| Crystal | Symmetry | Functional | Conduction-band spin splitting [meV] |
|---|---|---|---|
| BrSnTeTl | R3m | ML-r²SCAN + spin-orbit coupling | 101 |